Rough figures, taken from calculations and perturbed at random

compound; space group; system; functional; remark; result
cubic Sc2O3; Ia-3; Si on Sc's site next to Si on Sc's site; approximate HSE06; the host may rearrange around Si_Sc–Si_Sc(+4); transition level above valence band (+4/+3) 0.13 eV
c-indium(III) oxide; -; oxygen–gallium complex (O_i–Ga_In); approximate HSE06; -; transition level above valence band (+1/0) 1.14 eV
rutile tin dioxide; -; vacancy–zinc complex (V_O–Zn_Sn); approximate HSE06; -; transition level above valence band (+1/0) 0.49 eV
IGZO (InGaZnO4); #10; vacancy–lithium complex (V_O–Li_Zn), chemically ordered alloy; approximate HSE06; -; transition level above valence band (+1/-1) 2.91 eV
ferroelectric orthorhombic hafnia; -; carbon–carbon complex (C_O–C_O); approximate HSE06; "the host may rearrange around C_O–C_O(+8); C_O–C_O(+8) may not be converged; the host may rearrange around C_O–C_O(+6); C_O–C_O(+6) may not be converged; a level of C_O–C_O may be missing"; transition level above valence band (+8/+6) 0.95 eV
4H-silicon carbide; #186; oxygen–hydrogen complex (O_i–H_i); approximate HSE06; -; transition level above valence band (+1/-1) 2.5 eV
ordered Hf0.5Zr0.5O2; #7; vacancy–silicon complex (V_Zr–Si_Hf), chemically ordered alloy; approximate HSE06; "the host may rearrange around Si_Hf–v_Zr(-1); Si_Hf–v_Zr(-4) may not be converged; Si_Hf–v_Zr can rearrange into a lower defect"; transition level above valence band (-1/-4) 1.71 eV
cubic boron nitride; -; silicon–oxygen complex (Si_B–O_N); approximate HSE06; -; transition level above valence band (+2/0) 4.5 eV